Task: estimate the ML-r2SCAN with HSE06 band edges result for Sc3RuC4 on top of CdS(000-1) (remark: this method failed a lab check).
Answer: Schottky barrier Φp 2.10 eV

Q: What does ML-DFT (r2SCAN) give for CuCdAlS3 (Cm)?
A: The max. longitudinal piezo coefficient e is 0.33 C/m².

Q: What does ML-HSE06+SOC give for the GaP0.6875As0.3125–Al0.875In0.125P heterointerface grown on GaP(110)?
A: The estimated Eg(In0.125Al0.875P) is 2.01 eV.

Task: estimate the ML-hybrid DFT (HSE06) result for a sulfur atom occupying a fluorine lattice site in BaClF (P4/nmm) (remark: further charges may be stable).
Answer: trap depth Ec − Et (0/-) 3.93 eV